Approximate values: calculated results with some random noise added.

Our approximate r2SCAN+rVV10 with HSE06 band edges estimate of the valence band offset of SnO with respect to Ag2O3 for orthorhombic Ag2O3(010) with a tetragonal SnO(001) overlayer is about 1.5 eV.
The short answer is that the approximate r2SCAN+rVV10 with HSE06 band edges valence band offset of CaCd2Sb2 with respect to HfS2 for trigonal HfS2(0001) with a trigonal CaCd2Sb2(0001) overlayer is 1.7 eV.
The approximate r2SCAN+rVV10 with HSE06 band edges number for the valence band offset of Cu3TaS4 with respect to CaNb2O6 of columbite CaNb2O6(010) with a cubic Cu3TaS4(110) overlayer is 3.19 eV.
Note that the approximate r2SCAN+rVV10 with HSE06 band edges valence band offset of Cu2ZnGeTe4 with respect to Sb2AsS2 for I-4 Cu2ZnGeTe4(100) on C2/m Sb2AsS2(20-1) is about 0.11 eV.
Q: What is the approximate r2SCAN+rVV10 with HSE06 band edges valence band offset of Cu2ZnGeSe4 with respect to Ge for cubic Ge(100) with a tetragonal Cu2ZnGeSe4(001) overlayer? A: about -1.01 eV.
Property: valence band offset of BaNiO3 with respect to LaCrO3; system: P63/mmc BaNiO3(10-10) on Pnma LaCrO3(110); approximate r2SCAN+rVV10 with HSE06 band edges value: -0.64 eV.
System: pyroxene-type BiGaO3(001) with an orthorhombic MgGeN2(010) overlayer; functional: approximate r2SCAN+rVV10 with HSE06 band edges; valence band offset of MgGeN2 with respect to BiGaO3: about 0.5 eV.
Within approximate r2SCAN+rVV10 with HSE06 band edges, the valence band offset of PbTiO3 with respect to Li3NbO4 for cation-ordered rock-salt Li3NbO4(100) with a tetragonal PbTiO3(210) overlayer comes to 1.5 eV.
Next is P4/nmm LaCuOS(001) on P-43m Cu3VSe4(100), where approximate r2SCAN+rVV10 with HSE06 band edges puts the valence band offset of LaCuOS with respect to Cu3VSe4 at about 0.6 eV.
Next is cubic SrZrO3(100) with an orthorhombic KNbO3(100) overlayer, where approximate r2SCAN+rVV10 with HSE06 band edges puts the valence band offset of KNbO3 with respect to SrZrO3 at -1.34 eV.
For the valence band offset of RbPrSe2 with respect to TiS2 of trigonal TiS2(0001) with a rhombohedral RbPrSe2(0001) overlayer (remark: 4f levels left out), approximate r2SCAN+rVV10 with HSE06 band edges yields 0.6 eV.
Here the valence band offset of CdTe with respect to BaAu2P4 for orthorhombic BaAu2P4(001) with a cubic CdTe(110) overlayer is given by approximate r2SCAN+rVV10 with HSE06 band edges as -0.25 eV.
Entry for tetragonal Cu2CdSiTe4(001) with a cubic CsAu(110) overlayer: approximate r2SCAN+rVV10 with HSE06 band edges valence band offset of CsAu with respect to Cu2CdSiTe4 = -0.60 eV.
